# A fitted model's guesses for materials that may not exist (not simulated directly)

When WIr2Sc4 [R-3m, rhombohedral] is calculated with ML-r2SCAN, the width of hyperbolic range is 0.000 eV.
When MgScKCl6 [P-31c, trigonal] is calculated with ML-r²SCAN+rVV10 shifted to the HSE06 gap, the refractive index at 589 nm is 1.69.
We ran ML-r2SCAN on Sn3Y5S [P6_3/mcm, hexagonal] and found that its elastic constant (C13) is 37 GPa.
We ran ML-r²SCAN+rVV10 on tetragonal CuAu(001)/zinc-blende BeTe(110), lattice match 2 and found that its interface dipole is -0.04 eV.
When Cs2KSb [P63/mmc] is calculated with ML-r²SCAN+rVV10, the electron density of states mass is 0.191 m_e.
When IrNiMg4Ba2 [Amm2, orthorhombic] is calculated with ML-r2SCAN, the Debye temperature is 217 K.
When the (10-10) surface of Ba2SrUO6 [R-3] (from the bulk band edges) is calculated with ML-r2SCAN, the electron affinity is 1.99 eV.
When Sn6AgSr2 [Amm2, orthorhombic] is calculated with ML-r2SCAN, the reflectance (dip in reflectance) is 51.9 %.